Surrogate-model predictions

Q: What does ML-predicted r2SCAN+rVV10 give for the AlB₂(0001)/CuGaSe₂(101) interface (remark: this method failed a lab check: work of separation)?
A: The interface separation energy is 1.24 J/m^2.